# ML estimates for materials that may not exist (not first-principles results)

Formula; Symmetry; Method; Remark; Result
intermetallic FeIr2Zn; #139; ML-HSE; -; estimated electronic band gap 0.00 eV
SiO2/HfO2 (amorphous, oxide dipole layer with Po/Th = 50/50); -; ML-r²SCAN; "a learned potential made the glass; this method failed a lab check; the HfO2 is largely crystalline"; Vt shift -0.785 V